Estimates, from a fitted model

For each compound: ML-estimated thermal conductivity κ [W/m·K]; ML-estimated rigidity modulus [gigapascals]; ML-estimated formation enthalpy [eV per atom]; ML-estimated Debye temperature [K]; ML-estimated melting point [K]
PrFe11B 11.7, 67, -0.06, 390, 1500
Cs2TaAgSe4 0.57, 6.6, -1.05, 120, 1100
CeNi0.1Co0.9Si2 8.3, 64, -0.76, 380, 1700
CuBaTe2 6.3, 20, -1.05, 190, 1300
Cd3FeTe4 1.65, 14, -0.38, 160, 1100
Hg0.96Be0.04Se (F-43m) 1.05, 15, -0.23, 150, 1000
TaI5 0.69, 7.1, -0.47, 99, 660
TaC2 51, 230, -0.33, 650, 3100